# Values estimated by a neural network for known or invented materials (not simulated directly)

melt-quenched amorphous aluminum lanthanum silicon oxide (La/(Al+La+Si) = 0.15, Si/(Al+La+Si) = 0.06) | ML-hybrid DFT (HSE06) (remark: a learned potential made the glass) | predicted gap with tail states: 5.35 eV